{"compound": "amorphous Al₃₉.₁Ge₅.₃O₂₇.₈N₂₇.₈", "method": "ML-r²SCAN+rVV10", "remark": "a learned potential made the glass", "Young's modulus E [GPa]": 192}
{"compound": "amorphous Hf-Si-B-O (cation ratio Hf:Si:B = 88:7:5)", "method": "ML-r²SCAN+rVV10", "remark": "a learned potential made the glass", "Young's modulus E [GPa]": 141}